Estimates, from a fitted model

IIRC the ML-estimated work function of Re3S7I7 [P31c] is around 6.06 electron-volts. Note that the room-temperature ML-estimated workfunction of TlBi₀.₄Sc₀.₆Te₂ is 3.38 electron-volts. In the case of PbBi₁.₃₅Sb₀.₆₅Te₄, the room-temperature ML-estimated work function is 5.27 eV.